Machine-learning estimates, not calculations

{"compound": "hexagonal La2O3", "space_group": "P-3m1", "system": "extra, interstitial Li atom beside substitutional Mn on the La sublattice", "method": "ML-estimated HSE06", "remark": "shallow levels aren't counted", "transition level for +2/+1 relative to the VBM [eV]": 1.49}
{"compound": "cubic Y2O3", "space_group": "Ia-3", "system": "N on O's site next to Zn on Y's site", "method": "ML-estimated HSE06", "charge-conserving binding energy for N_O(+4) + Zn_Y(+1) → N_O–Zn_Y(+5) [eV]": 1.51}
{"compound": "polar orthorhombic HfO2", "space_group": "Pca21", "system": "substitutional Ta on the Hf site and Ti at a site normally held by Hf side by side", "method": "ML-predicted HSE06", "energy gain upon Ta_Hf(-2) + Ti_Hf(-2) → Ta_Hf–Ti_Hf(-4) [eV]": -0.21}
{"compound": "alpha-quartz SiO2", "space_group": "P3221", "system": "F at a site normally held by O next to a single Fe interstitial", "method": "ML-predicted HSE06", "binding energy associated with F_O(+1) + Fe_i(+2) → F_O–Fe_i(+3) [eV]": -1.93}
{"compound": "zinc-blende ZnSe", "space_group": "F-43m", "system": "substitutional Ti on the Zn sublattice next to a Mn interstitial", "method": "ML-HSE06", "remark": "shallow levels aren't counted", "+2/+1 thermodynamic level (from VBM) [eV]": 0.95}
{"compound": "4H-SiC", "system": "Al on C's site next to interstitial F", "method": "estimated HSE06", "remark": "shallow levels aren't counted", "ε(-1/-2) above the valence band maximum [eV]": 2.27}
{"compound": "2H-MoS2", "system": "Mg on Mo's site next to N on S's site", "method": "ML-predicted HSE06", "binding energy when E_F lies at the valence band's top [eV]": 0.7}
{"compound": "periclase (MgO)", "system": "empty Mg lattice site adjacent to the P-on-Mg substitution", "method": "ML-HSE06", "binding energy, neutral complex from neutral partners [eV]": 8.45}